Output of a DFT surrogate for real and hypothetical materials (not simulated directly)

Calculations on C18H34CaN4O14 (space group No. 2) with ML-r2SCAN+rVV10 yield an electron effective mass of 13.2 m₀.
With ML-HSE06 with spin–orbit coupling, we obtain for MgZnO (18.75% Mg)/InAlN (6.25% In), (0001) orientation, at the in-plane lattice constant of ZnO (remark: this method failed a lab check) a valence band offset (first layer relative to the second layer) of 0.35 eV.
Calculations on a (01-12)-oriented surface of Al2Cr5C3 (space group No. 166) with ML-DFT (r2SCAN) yield a vacuum work function of 4.42 eV.
With ML-r2SCAN+rVV10 with HSE06 band edges, we obtain for a Mo2N(001) contact to tetragonal PbTiO3(100) (remark: this method failed a lab check) a Schottky barrier to the conduction band of 0.34 eV.
Calculations on Au alloyed with Mn (T = 750 K) with ML-DFT (r2SCAN) yield a Gibbs free energy of grain boundary segregation of -0.05 eV.
Calculations on a (101)-oriented surface of FeYbGe (space group No. 62) with ML-RPBE yield an E_ad of C using RPBE of 2.33 eV.
With ML-r2SCAN with HSE06 band edges, we obtain for Ta3Au on an InGaP2(001) substrate (remark: this method failed a lab check) a Schottky barrier to the conduction band of 0.78 eV.
Calculations on ThBaTl2Se4 (space group No. 10) with ML-DD-r2SCANH with spin-orbit coupling yield a predicted VBM–CBM gap of 2.05 eV.
With ML-DFT (r2SCAN), we obtain for Mo3HSF23 (space group P42mc) (temperature: 300) an average LTC at 300 K excluding isotope scattering, from r2SCAN Boltzmann transport calculations of 0.50 W m-1 K-1.
Calculations on TcRe2O7 (space group No. 119) with ML-hybrid DFT (HSE06) yield a heat of formation of -1.42 eV per atom.
With ML-HSE06 with spin–orbit coupling, we obtain for In0.5625Ga0.4375As0.125P0.875/AlSbP (18.75% P), (001) orientation, at the in-plane lattice constant of In0.625Ga0.375P (remark: this method failed a lab check) a valence band offset (first layer relative to the second layer) of -0.77 eV.
Calculations on In(101) on MoO2(010) (tugarinovite structure) with ML-r2SCAN+rVV10 (remark: this method failed a lab check) yield a W_sep of 0.69 J/m^2.